Estimates, from a fitted model

# ML-estimated volume per atom [Å³/atom]; ML-estimated Young's modulus [GPa]; ML-estimated hardness [GPa]
TlC4N4Ti2 16.04 49.5 3.89
CrCsHO8Se2 15.21 47.2 3.30
SrMoN2 13.24 266 12.3
Sr3TiNb2O9 12.57 209 10.0
AgSbH12C5.94Rb0.06F6 11.06 12.3 1.36
S2O5 16.01 16.3 1.93
HfBiSb2 26.2 87 2.02
AsH10C4S2Re3 11.99 30.0 2.74